Surrogate-model predictions

P at a Hf site beside a Cu_Hf substitution in monoclinic HfO2 [P21/c] was studied in ML-HSE06 (remark: shallow levels aren't counted), where its (+2/+1) level measured from the valence band maximum equals 0.33 eV. Within estimated HSE06, a complex of a Hf_Ti substitution and an O vacancy in anatase TiO2 is found to have a binding energy (positive if they attract) (between neutral defects) of -0.21 eV. The nearest-neighbour pair of the Hf_Ga substitutional defect and Si at a site normally held by As in zinc-blende GaAs [F-43m] was studied in surrogate HSE06, where its binding energy (Fermi level at the valence band's top) equals 0.41 eV. Within ML-HSE06, Ti on Hf's site next to interstitial Mn in HfSiO4 [I41/amd] (remark: shallow levels aren't counted) is found to have a ε(-1/-2) referenced to the valence band edge of 6.12 eV. Within ML-predicted HSE06, B_int^+1 in Si2N2O (orthorhombic) is found to have a migration barrier of 1.63 eV. B at a site normally held by In adjacent to C substituting for In in zinc-blende InP [F-43m] was studied in estimated HSE06 (remark: shallow levels aren't counted), where its transition level for +1/-1 relative to the VBM equals 1.29 eV. Within surrogate HSE06, a complex of a Cu interstitial and a Na interstitial in zinc-blende ZnSe is found to have a binding energy for Cu_i(-1) + Na_i(+1) → Cu_i–Na_i(0) of 0.69 eV. The Mg_C-Sc_Si pair in 4H-SiC was studied in ML-estimated HSE06, where its binding energy of the complex formed via Mg_C(0) + Sc_Si(-1) → Mg_C–Sc_Si(-1) equals 1.01 eV. Within ML-estimated r2SCAN, mobile interstitial S in charge state +2 in wurtzite AlN is found to have a long-range migration barrier of 1.61 eV. Co_C + V_C complex in the 0 charge state in diamond was studied in estimated r2SCAN, where its rate-limiting migration barrier equals 7.02 eV. Pd migration by the interstitial mechanism in SnO2 [P42/mnm] (rutile, charge +4) was studied in ML-predicted r2SCAN, where its diffusion barrier equals 1.65 eV. Within ML-estimated r2SCAN, B(i) [+1] in Y2O3 (bixbyite) is found to have a migration barrier of 1.34 eV. Within ML-HSE06, Pd replacing a Si atom next to a Fe_i interstitial in diamond cubic Si [Fd-3m] (remark: shallow levels aren't counted) is found to have a transition level below conduction band (0/-1) of 0.19 eV. Br in interstitial configuration in charge state -1 in LaAlO3 (rhombohedral) was studied in ML-predicted r2SCAN, where its migration barrier equals 1.19 eV. Mo on Zr's site next to interstitial Li in monoclinic ZrO2 was studied in estimated HSE06 (remark: shallow levels aren't counted), where its transition level for -1/-2 relative to the VBM equals 5.18 eV. Within surrogate HSE06, Fe(i) [+2] in zircon, ZrSiO4 is found to have a migration barrier of 0.49 eV. Within estimated HSE06, a nearest-neighbor pair of a Na interstitial and an As atom occupying a Si site in alpha-quartz SiO2 [P3221] is found to have a charge-conserving binding energy for As_Si(-1) + Na_i(+1) → As_Si–Na_i(0) of 1.65 eV. Within ML-estimated HSE06, the nearest-neighbour pair of the F_i defect and a single P atom replacing O in cubic In2O3 (remark: shallow levels aren't counted) is found to have a +2/0 thermodynamic level below the CBM of 0.68 eV. A pair made of interstitial vanadium and interstitial H in ceria (ceric oxide) [Fm-3m] was studied in ML-estimated HSE, where its binding energy (positive if they attract) (H_i(+1) + vanadium_i(+2) → H_i–vanadium_i(+3)) equals 0.05 eV. A vacant Ge site beside Sn on the Si site in SiGe, ordered as zinc blende (the real alloy is random) was studied in surrogate HSE06, where its complex binding energy, Sn_Si(0) + v_Ge(-2) → Sn_Si–v_Ge(-2) equals 1.3 eV. A vacant hafnium site paired with a vacant hafnium site in HfZrO4 [Pc] (an ordered alloy) was studied in ML-estimated HSE06, where its binding energy of the pair in charge state 0 equals 1.47 eV. A complex of N on the O sublattice and Be substituting for Ge at nearest-neighbour separation in rutile GeO2 was studied in estimated HSE06, where its complex binding energy for total charge +2 equals 3.6 eV. A complex of a Hf_Ga substitution and an extra, interstitial O atom in wurtzite GaN [P63mc] was studied in ML-estimated HSE06, where its energy lowering upon pairing, Hf_Ga(+1) + O_i(-2) → Hf_Ga–O_i(-1) equals 1.67 eV. Vacancy-assisted Ba on Zn sites (with V_Zn), q = -2 in wurtzite ZnO was studied in surrogate HSE06, where its migration energy equals 1.64 eV.